Estimates for ideal, clean interfaces

According to surrogate r²SCAN+rVV10, thulium(0001) (P6$_3$/mmc)/RbPrSe$_2$(10$\bar{1}$4) (R$\bar{3}$m) (remark: this method failed a lab check: work of separation) has a work of separation of 1.2 J/m2.
At the surrogate r²SCAN+rVV10 level, zirconium(10$\bar{1}$0) (P6$_3$/mmc)/dicalcium germanide (001) (Pnma) (remark: this method failed a lab check: work of separation) shows a work of separation of 1.7 J/m2.
At the surrogate r²SCAN+rVV10 level, I4/mmm HfH2(112) on P3121 IrGe4(10-11) shows a work of separation of 2.4 J/m2.
At the surrogate r²SCAN+rVV10 level, TmTl(111) (Pm$\bar{3}$m)/argon(110) (Fm$\bar{3}$m) (remark: this method failed a lab check: work of separation) shows a work of separation of 0.2 J/m2.
According to surrogate r²SCAN+rVV10, C2/m TaTe2(20-1) on I4/mcm Ta5Ge3(110) has a work of separation of 1.7 J/m2.
According to surrogate r²SCAN+rVV10, Pa-3 CuS2(100) on P63/mmc PtSb(10-10) has a work of separation of 0.5 J/m2.
According to surrogate r²SCAN+rVV10, nickel disilicide (111) (Fm$\bar{3}$m)/dizirconium silicide (101) (I4/mcm) has a work of separation of 3.4 J/m2.
According to surrogate r²SCAN+rVV10, nickel monoaluminide (111) (Pm$\bar{3}$m)/carbon(110) (Fd$\bar{3}$m) (remark: this method failed a lab check: work of separation) has a work of separation of 4.1 J/m2.